Estimates, from a fitted model

Columns: ML-estimated band gap [electron volts]; ML-estimated heat of formation [eV/atom]; ML-estimated volume per atom [Å³/atom]
CeAgMnS₃ is 1.88 -1.39 21.6
KZn₂GaO₄ is 3.73 -1.98 13.63
AgCd₁.₈₅Be₀.₁₅GaTe₄ is 1.34 -0.39 30.9
CdCu2(PS3)2 is 2.41 -0.45 20.0
Hg₂SiTe₄ is 1.00 -0.18 31.4
YBi₂ClC₀.₃₂O₃.₆₈ is 2.66 -2.08 16.62
In₁.₀₁Li₁.₇Se₁.₃ is 1.38 -0.92 21.5
Cs₀.₁₅Rb₀.₈₅In₅S₆ is 2.27 -0.82 26.1